Compound	Functional	Remark	Electron barrier height [eV]
TiSi₂(001) [Fddd]/orthorhombic Ag₂GeO₃(011) Schottky contact	ML-r2SCAN+rVV10 with HSE06 band edges	this method failed a lab check	-0.16